Estimated by a model fitted to DFT

## Fm-3m MgSe(100) on Fd-3m Ge(110)
ML-estimated r2SCAN+rVV10 results
ideal work of separation (W_sep): 0.63 J m⁻²

## Pnma SrSnO3(001) on P21/c Ca3WO6(010)
ML-estimated r2SCAN+rVV10 results
ideal work of separation (W_sep): 2.75 J m⁻²